Surrogate-model predictions

the fcc Au(111)/tetragonal Ti₃Ge(101) interface was studied in ML-predicted r²SCAN+rVV10, where its work of separation equals 3.43 J/m².

the cubic RhSi(110)/cubic Ca₃BiN(110) interface was studied in ML-predicted r²SCAN+rVV10 (remark: this method failed a lab check: work of separation), where its work of separation equals 2.05 J/m².

CoAl(110) on TiO2(100) (rutile structure) was studied in ML-predicted r²SCAN+rVV10 (remark: this method failed a lab check: a work of adhesion's change between two substrates), where its work of separation equals 1.25 J/m².

Within ML-predicted r²SCAN+rVV10, the L12 Ni₃Si(110)/cubic LaZn(100) interface is found to have a work of separation of 3.77 J/m².

the cubic Ir(100)/hexagonal Hf₅Si₃(0001) interface was studied in ML-predicted r²SCAN+rVV10, where its work of separation equals 5.43 J/m².

Within ML-predicted r²SCAN+rVV10, the bcc Nb(110)/tetragonal NbAs(001) interface is found to have a work of separation of 4.78 J/m².

P63mc AlN(10-10) on P-3m1 CaZn2As2(10-11) was studied in ML-predicted r²SCAN+rVV10, where its work of separation equals 1.07 J/m².

Os(0001) bonded to Y₂SiO₅(1̄11) was studied in ML-predicted r²SCAN+rVV10 (remark: this method failed a lab check: a work of adhesion's change between two substrates), where its work of separation equals 1.3 J/m².